# Predictions of a model fitted to DFT (not first-principles results)

When HfSiN2O5 [Aea2] is calculated with ML-r²SCAN+U, the transverse sound speed is 3.22 km/s.
We ran ML-DFT (r2SCAN) on Sc4GaTe2S [P2/m] and found that its transverse sound speed is 3.00 km/s.
When LuAgSSe [Cmm2] is calculated with ML-r²SCAN+rVV10, the transverse sound speed is 2.10 km/s.
When Y2ScGaC [P4/mmm] is calculated with ML-DFT (r2SCAN), the transverse sound speed is 4.02 km/s.
We ran ML-DFT (r2SCAN) on YPd2Fe [Pnma] and found that its transverse sound speed is 2.12 km/s.
When La2Ni2Si [Cmcm] is calculated with ML-DFT (r2SCAN), the transverse sound speed is 1.71 km/s.
We ran ML-DFT (r2SCAN) on Ba3Au4Ga4 [Immm] and found that its transverse sound speed is 1.40 km/s.
When C6H5ClN2O2 [P-1] is calculated with ML-r²SCAN+rVV10, the transverse sound speed is 1.93 km/s.
When RuCu2Cd5 [Cmce] is calculated with ML-DFT (r2SCAN), the transverse sound speed is 1.91 km/s.
When AgBiMo2S4O4 [P2/m] is calculated with ML-DFT (r2SCAN), the transverse sound speed is 2.05 km/s.
We ran ML-r²SCAN+rVV10 on MgIn2Te2S2 [C2] and found that its transverse sound speed is 1.86 km/s.
We ran ML-r²SCAN+rVV10 on Rh34H22N6O14Zn4 [P-1] and found that its transverse sound speed is 2.76 km/s.
We ran ML-r²SCAN+U on RaMo(SO4)2 [P-1] and found that its transverse sound speed is 2.34 km/s.
When Sc4Os2Pd [R-3m] is calculated with ML-DFT (r2SCAN), the transverse sound speed is 2.23 km/s.
When K2Ca3Si3O10 [C2/c] is calculated with ML-DFT (r2SCAN), the transverse sound speed is 3.92 km/s.
We ran ML-DFT (r2SCAN) on La4IrAl12 [Im-3m] and found that its transverse sound speed is 3.46 km/s.
When Li3Zr9VInBi3 [P1] is calculated with ML-DFT (r2SCAN), the transverse sound speed is 2.41 km/s.
When K2CoS2 [Ibam] is calculated with ML-r²SCAN+rVV10, the transverse sound speed is 2.15 km/s.
We ran ML-DFT (r2SCAN) on ordered Ta0.5Nb0.5AlMoO7 [P-1] and found that its transverse sound speed is 3.02 km/s.
When Rb2Lu2S7 [C2/c] is calculated with ML-DFT (r2SCAN), the transverse sound speed is 1.97 km/s.
We ran ML-DFT (r2SCAN) on Ba6WGe5 [Cmmm] and found that its transverse sound speed is 1.84 km/s.
When La4Ni2SnB6 [R-3m] is calculated with ML-DFT (r2SCAN), the transverse sound speed is 3.13 km/s.
We ran ML-r²SCAN+rVV10 on As5Ac3S8 [C2/m] and found that its transverse sound speed is 1.84 km/s.
When ordered LaGa0.5Al1.5 [Pmm2] is calculated with ML-DFT (r2SCAN), the transverse sound speed is 3.29 km/s.
When Sc5Ir4Ga [P4/mmm] is calculated with ML-DFT (r2SCAN), the transverse sound speed is 2.62 km/s.
When Pb2WF8 [P-1] is calculated with ML-r²SCAN+U+rVV10, the transverse sound speed is 1.48 km/s.
We ran ML-DFT (r2SCAN) on La3Pd4Al4 [Immm] and found that its transverse sound speed is 2.02 km/s.
We ran ML-DFT (r2SCAN) on TiTa2AlC2 [P6_3/mmc] and found that its transverse sound speed is 3.96 km/s.
We ran ML-r²SCAN+rVV10 on Ba2HgS5 [Pnma] and found that its transverse sound speed is 1.91 km/s.
When Co2ZrPo4 [C2/m] is calculated with ML-r²SCAN+rVV10, the transverse sound speed is 1.69 km/s.
When SrAuPt2Al2 [P-3m1] is calculated with ML-DFT (r2SCAN), the transverse sound speed is 1.90 km/s.
We ran ML-DFT (r2SCAN) on Tb3CoGe2 [Pnma] and found that its transverse sound speed is 2.31 km/s.